Crystal; Symmetry; Case; Functional; Result
Sc9Bi4O4; #194; -; ML-DFT (r2SCAN); ħω_p 2.21 eV
CaHg3F8; #221; neutral Hg monovacancy, mercury chemical potential at its upper limit; ML-DFT (r2SCAN); E_f 5.53 eV